These calculated values have been blurred a little, so none is exact

crystal, symmetry, case, functional, remark, result
monoclinic HfO2, P21/c, S replacing an O atom paired with a Sn_Hf substitution, approximate HSE06, S_O–Sn_Hf(+8) has rearranged away from the named sites; the host may rearrange around S_O–Sn_Hf(+8); S_O–Sn_Hf(+8) may not be converged; the host may rearrange around S_O–Sn_Hf(+6); S_O–Sn_Hf(+6) may not be converged; a level of S_O–Sn_Hf may be missing, thermodynamic charge transition level (+8/+6) from the valence band 0.12 eV
theta-Al2O3, C2/m, nearest-neighbour pair of an empty O lattice site and the Si_Al substitutional defect, approximate HSE06, -, binding energy for Si_Al(+1) + v_O(0) → Si_Al–v_O(+1) 0.39 eV
4H-SiC, -, "Sn atom at an interstitial site, q = 0", approximate r2SCAN, "r2SCAN's barrier changed by +0.55 eV from the smaller supercell to the larger, so it may not be converged in the cell's size", migration energy (within the (0 0 1) plane) 2.71 eV